amorphous Al0.9Zr0.1O1.33N0.15 on monolayer MoTe2 | ML-r2SCAN with hybrid band edges (remark: a learned potential made the glass; this method failed a lab check) | electron barrier 1.57 eV
a-AlNbO₄/single-layer WS₂ insulator-semiconductor interface | ML-r2SCAN with hybrid band edges (remark: a learned potential made the glass; this method failed a lab check) | electron barrier 0.52 eV
a-Ga₀.₈Zn₀.₂O₁.₄/GaN insulator-semiconductor interface | ML-r2SCAN with hybrid band edges (remark: a learned potential made the glass; this method failed a lab check) | electron barrier 0.24 eV
amorphous AlNdO3 on monolayer MoTe2 | ML-r2SCAN with hybrid band edges (remark: a learned potential made the glass; this method failed a lab check; 4f levels left out) | electron barrier 2.60 eV
amorphous Ge2V2O9 on Ge | ML-r2SCAN with hybrid band edges (remark: a learned potential made the glass; this method failed a lab check) | electron barrier 1.40 eV
a-Ho₀.₇Ti₀.₃ON₀.₄₃/4H-SiC insulator-semiconductor interface | ML-r2SCAN with hybrid band edges (remark: a learned potential made the glass; this method failed a lab check; 4f levels left out) | electron barrier -0.28 eV
amorphous Nb0.9Be0.1O2.01N0.22 on monolayer WSe2 | ML-r2SCAN with hybrid band edges (remark: a learned potential made the glass; this method failed a lab check) | electron barrier -0.53 eV
a-Ti₀.₈Hf₀.₂O₁.₇₁N₀.₁₉/GaN insulator-semiconductor interface | ML-r2SCAN with hybrid band edges (remark: a learned potential made the glass; this method failed a lab check) | electron barrier 0.52 eV